Estimated by a model fitted to DFT

Formula; Functional; W_sep [J m⁻²]
film of FeGa₃(001) on PtAs₂(100); ML-predicted r²SCAN+rVV10; 2.2